Calculated results with some random noise added

{"formula": "ferroelectric orthorhombic hafnium dioxide", "case": "F-C pair (FO–CO)", "xc": "approximate HSE06", "(+2/+1) defect level above the top of the valence band [eV]": 3.19}
{"formula": "monoclinic gallia", "case": "Mg-Fe pair (MgGa–FeGa)", "xc": "approximate HSE06", "binding energy (Fermi energy at mid-gap, positive means attraction) [eV]": 0.09}
{"formula": "w-aluminium nitride", "case": "vacancy-O pair (VN–ON)", "xc": "approximate HSE06", "binding energy (O_N[+1] + V_N[0] → (O_N-V_N)[+1], positive means attraction) [eV]": 0.4}
{"formula": "diamond cubic elemental silicon", "case": "F-Al pair (Fᵢ–Al_Si)", "xc": "approximate HSE06", "binding energy (Fermi energy at mid-gap, positive means attraction) [eV]": 1.44}
{"formula": "alpha-aluminium oxide", "sg": "R3̄c", "case": "vacancy-Hf pair (VO–HfAl)", "xc": "approximate HSE06", "(-2/-3) defect level above the top of the valence band [eV]": 8}
{"formula": "WC-type tantalum mononitride", "case": "migration of the Zn_Ta–V_Ta pair", "xc": "approximate r²SCAN", "migration energy for two-dimensional diffusion in the (0 0 1) plane [eV]": 3.1}
{"formula": "indium gallium zinc oxide", "sg": "P2/m", "case": "Li-F pair (LiZn–FO), an ordered alloy", "xc": "approximate HSE06", "binding energy (neutral defects, positive means attraction) [eV]": 2.9}
{"formula": "alpha-quartz silicon dioxide", "case": "F-S pair (Fᵢ–S_O)", "xc": "approximate HSE06", "(0/-1) defect level above the top of the valence band [eV]": 3.3}
{"formula": "zinc-blende gallium(III) antimonide", "case": "migration of the Zr_Ga–V_Ga pair, charge state -2", "xc": "approximate HSE06", "barrier to migration along, but not necessarily only along, [1 2 1̄] [eV]": 1.48}
{"formula": "HfSiO4", "sg": "I41/amd", "case": "La on Hf's site next to interstitial H", "xc": "approximate HSE06", "(0/-2) defect level above the top of the valence band [eV]": 4.59}
{"formula": "4H-carborundum", "sg": "P6₃mc", "case": "vacancy-C pair (VSi–CSi)", "xc": "approximate HSE06", "remark": "C_Si–v_Si(+1) can rearrange into a lower defect; C_Si–v_Si can rearrange into a lower defect; v_Si can rearrange into a lower defect", "binding energy (C_Si[0] + V_Si[0] + h⁺ → (C_Si-V_Si)[+1], positive means attraction) [eV]": 1.15}
{"formula": "fcc platinum", "case": "migration of the Zr_Pt–V_Pt pair", "xc": "approximate r²SCAN", "barrier to long-range migration in three dimensions [eV]": 1.52}